Estimated by a model fitted to DFT

Q: What does estimated r2SCAN+rVV10 give for P63/mmc Zr(0001) on Pnma SrSnO3(001) (remark: this method failed a lab check: work of separation)?
A: The W_sep is 4.3 J/m2.

Task: estimate the estimated r2SCAN+rVV10 result for Ir(111) on PbF2(110) (fluorite structure) (remark: this method failed a lab check: a work of adhesion's change between two substrates).
Answer: W_sep 0.67 J/m2

Task: estimate the estimated r2SCAN+rVV10 result for Pm-3m MgAg(100) on Pm-3m SrMg(110).
Answer: W_sep 1.72 J/m2

Q: What does estimated r2SCAN+rVV10 give for hexagonal GaN (10-10)/orthorhombic Li2PdO2 (001)?
A: The W_sep is 0.86 J/m2.

Q: What does estimated r2SCAN+rVV10 give for orthorhombic RuAl2 (001)/tetragonal LaCuOSe (101)?
A: The W_sep is 1.55 J/m2.

Q: What does estimated r2SCAN+rVV10 give for P-3m1 CaZn2P2(10-11) on P42/mmc PtS(110)?
A: The W_sep is 1.44 J/m2.

Q: What does estimated r2SCAN+rVV10 give for orthorhombic CuTe (001)/tetragonal LaSF (001) (remark: this method failed a lab check: work of separation)?
A: The W_sep is 0.36 J/m2.

Task: estimate the estimated r2SCAN+rVV10 result for hexagonal Zr (10-11)/orthorhombic V2B3 (010).
Answer: W_sep 5.12 J/m2

Task: estimate the estimated r2SCAN+rVV10 result for Pt3Sn (111) on top of Ta-terminated Ta2B (001) (remark: this method has passed no lab check, and failed one on pairs that react).
Answer: W_sep 4.79 J/m2

Task: estimate the estimated r2SCAN+rVV10 result for hexagonal Ti3Al (0001)/orthorhombic Si2N2O (100) (remark: this method failed a lab check: work of separation).
Answer: W_sep 3.8 J/m2

Q: What does estimated r2SCAN+rVV10 give for cubic AlP (110)/cubic ZnAl2O4 (100)?
A: The W_sep is 3.3 J/m2.

Task: estimate the estimated r2SCAN+rVV10 result for Fm-3m HfN(100) on I4/mmm Ba4Sb2O(001) (remark: this method failed a lab check: work of separation).
Answer: W_sep 0.78 J/m2

Q: What does estimated r2SCAN+rVV10 give for orthorhombic SrY2O4 (001)/cubic KI (110)?
A: The W_sep is 0.44 J/m2.

Task: estimate the estimated r2SCAN+rVV10 result for P42/mnm RuO2(101) on Pnma Sr2Ge(100) (remark: this method failed a lab check: work of separation).
Answer: W_sep 1.93 J/m2

Q: What does estimated r2SCAN+rVV10 give for cubic Ra (110)/monoclinic NbAs2 (20-1)?
A: The W_sep is 1.81 J/m2.

Q: What does estimated r2SCAN+rVV10 give for Pm-3m YB6(110) on Pm-3m LaSn3(110)?
A: The W_sep is 1.71 J/m2.